Machine-learning estimates, not calculations

With ML-predicted hybrid DFT (HSE06), we obtain for the Pd–vacancy pair (Pd_Si–Vac_Si) in diamond cubic silicon a pair binding energy (E_F = E_v + E_g/2, positive = bound) of 2.93 eV.
With ML-predicted hybrid DFT (HSE06), we obtain for the W–H complex (W_Zr–H_i) in monoclinic zirconium dioxide a pair binding energy ((W_Zr–H_i)^+3 formed from W_Zr^+2 + H_i^+1, positive = bound) of -0.12 eV.